Surrogate-model predictions

Q: What does surrogate HSE06 give for a complex of Ca replacing a Hf atom and Se at an O site in monoclinic HfO2 (remark: shallow levels aren't counted)?
A: The ε(0/-2) measured down from the conduction band edge is 3.19 eV.

Q: What does surrogate HSE06 give for the C_O-Fe_Ga pair in beta-Ga2O3 (remark: shallow levels aren't counted)?
A: The transition level above valence band (+3/0) is 2.5 eV.

Q: What does estimated HSE06 give for the Sc_Hf-V_Zr complex in HfZrO4 (Pc) (an ordered alloy) (remark: shallow levels aren't counted)?
A: The energy of the -3/-5 transition below the conduction band bottom is 3.41 eV.

Q: What does estimated r2SCAN give for interstitially diffusing Sb, q = -1 in In2O3 (bixbyite)?
A: The hopping barrier for long-range diffusion is 1.36 eV.